cubic MgSbTe (P2₁3, cubic) by ML-DFT (r2SCAN) => band-gap shift per unit pressure -9 meV/GPa
C18H12Si6S4Zn (C2) by ML-r2SCAN+rVV10 => band-gap shift per unit pressure -65 meV/GPa
rhombohedral cobalt gallium sulfide (CoGaS₃) (R3m, rhombohedral) by ML-r2SCAN+rVV10 => band-gap shift per unit pressure -34 meV/GPa
K6Co2O7 (P21/c) by ML-r2SCAN+U => band-gap shift per unit pressure -14 meV/GPa